Output of a DFT surrogate:

Formula & Space group & Method & Transport spin polarization [%] \\
\hline
Ni3WSeS3 & R3m, No. 160 & ML-r²SCAN & -64 \\